Properties predicted by machine learning for known or invented materials (not simulated directly).

Ba0.5Pb0.5Hf0.75Ti0.25O3/Na0.5K0.5SbO3 heterojunction grown on Sr0.5Pb0.5Hf0.5Sn0.5O3(001) by an ML model of a dielectric-dependent hybrid + SOC (remark: this method failed a lab check) -> electron barrier from Ba0.5Pb0.5Hf0.75Ti0.25O3 into K0.5Na0.5SbO3 -2.85 eV